Approximate values from a learned model for known or invented materials

Ca3AlP3 (Cmce), interstitial H, in the growth that favours it most; ML-r2SCAN+rVV10 with HSE06 band edges (remark: further charges may be stable); formation energy at the VBM for charge state -1: 2.70 eV
MoNi3Ga (C2/c, monoclinic); ML-DFT-r2SCAN; magnetic polarization J: 0.077 T
Ru2PtAg (P4/mmm, tetragonal); ML-DFT-r2SCAN; atomization energy per atom with SOC: 4.90 eV atom⁻¹
Ba5Ho8Mn4O21 (I4/m, tetragonal); ML-r2SCAN+U shifted to the HSE06 gap; theoretical maximum power conversion efficiency of a 0.5 μm thick solar cell from direct absorption: 0.4 %
In(101) on top of Mg-terminated cubic perovskite-type KMgF3(001); ML-r2SCAN+rVV10; separation between the metal and substrate slabs: 2.99 angstrom
Sr2LaInSe5 (Cmc21, orthorhombic); ML-r2SCAN+rVV10 shifted to the HSE06 gap; long-wavelength refractive index: 2.52
Sr3Nb2O8 (I41/amd, tetragonal); ML-DFT-r2SCAN; volume per atom: 16.1 Å3/atom
AlTl2Te2AuS6 (Pmn21, orthorhombic); ML-r2SCAN+rVV10; vibrational free energy F_vib at T = 600 K: -193 meV/atom
VZrO3 (C2/c, monoclinic); ML-r2SCAN+U; lower limit of lattice thermal conductivity: 1.58 W/(m K)
La2Ca2Ag3 (P-3, trigonal); ML-DFT-r2SCAN; product of bulk resistivity and mean free path (ρ0λ) along the optimal axis: 23.8 ×10⁻¹⁶ Ω m²
Li2SrCd2Ge2 (R-3m); ML-DFT-r2SCAN; Debye temperature (ΘD): 293 K
Na2Al2TeS3 (C2); ML-r2SCAN+rVV10 shifted to the HSE06 gap; theoretical maximum power conversion efficiency of a 0.5 μm thick solar cell from direct absorption: 0.0 %